# Predictions of a model fitted to DFT for known or invented materials (not calculations)

single-layer GeSe in contact with NiSi$_{2}$(111) by ML-r2SCAN+rVV10 with HSE06 band edges (remark: this method failed a lab check) -> electron barrier 1.02 eV
β-NaFeO2-structured LiGaO$_{2}$(100)/Ga(010) interface by ML-r2SCAN+rVV10 with HSE06 band edges -> electron barrier 1.47 eV
OsCeRa$_{2}$O$_{6}$ (P$\bar{3}$m1) by ML-r2SCAN+U -> estimated band gap 0.38 eV
molybdenum, W as a dilute alloying solute by ML-r2SCAN -> heat of solution from its element -0.18 eV
TiMn$_{3}$SiOs$_{2}$Pd$_{5}$ (P4/mmm) by ML-r2SCAN -> plasma frequency 2.91 eV
C$_{24}$H$_{36}$N$_{2}$O$_{4}$S$_{2}$ (P$\bar{1}$), N–S exchange defect, charge: 0 by ML-r2SCAN -> energy to exchange two nearby atoms 3.09 eV
In$_{2}$O$_{3}$(100)/ZnSb$_{2}$O$_{6}$(100) by ML-r2SCAN+rVV10 with HSE06 band edges -> valence offset (film less substrate) 0.85 eV
La4Y6Ge15As8P12 (I4/mmm) by ML-r2SCAN -> formation energy -0.76 eV per atom